ML estimates for real and hypothetical materials (not calculations)

ML-r2SCAN+U gives CuGaO₃ (C2/m, #12) a predicted energy band gap of 0.66 eV.
ML-r2SCAN gives the (110) surface plane of MgAg₄Au₄ (I4/mmm, #139) a workfunction of 4.48 eV.
ML-r2SCAN predicts that CdHf₂O₅ (Cmcm, #63) has a total (electronic + ionic) dielectric constant of 12.6.
ML-HSE06 gives NH₄RbBr₂ (I4₁/amd, #141) an ε_inf of 2.63.
ML-r2SCAN with hybrid band edges gives an amorphous Ti₀.₇Ga₀.₃O₁.₈₅ gate dielectric on GaN (remark: a learned potential made the glass; this method failed a lab check) a conduction band offset (CBO, barrier for electrons) of 0.92 eV.
ML-r2SCAN predicts that the InGaAs₂(110)/Nb₅Si₃ interface has an interface energy of 1.18 J/m^2.
ML-r2SCAN with HSE06's shift predicts that melt-quenched amorphous Te₀.₃₆Sb₀.₂₈Ge₀.₁₈Se₀.₁₈ (remark: a learned potential made the glass; this method failed a lab check) has a predicted Tauc gap of 0.65 eV.
ML-r2SCAN+rVV10 on a learned potential's paths predicts that diffusion of interstitial Ti in Ti₂PTe₂ (P6₃/mmc, #194) (path: the easiest) has a diffusion barrier of 1.18 eV.
ML-r2SCAN gives Ga/Sc site exchange in Sc₃GaO₆ (Ia3̄, #206) (charge: 0) a close anti-site pair energy of 0.00 eV.
ML-r2SCAN+rVV10 with HSE06 band edges gives TaAs(001) on top of HgCdO₂(010), fit 3 (remark: this method failed a lab check) a Schottky barrier Φn of 0.00 eV.
ML-r2SCAN predicts that a neutral Si vacancy in ZrNi₂Si₂ (I4/mmm, #139) (Si-rich regime) has a defect formation energy of 3.05 eV.
an ML model of a dielectric-dependent hybrid with spin–orbit coupling gives the junction between β-Al₁.₂₅In₀.₅Ga₀.₂₅O₃ and β-Al₁.₅In₀.₅O₃ (substrate: β-Al₀.₂₅Ga₁.₇₅O₃(010)) (remark: this method failed a lab check) a conduction band step from β-Al₁.₂₅In₀.₅Ga₀.₂₅O₃ to β-Al₁.₅In₀.₅O₃ of 0.43 eV.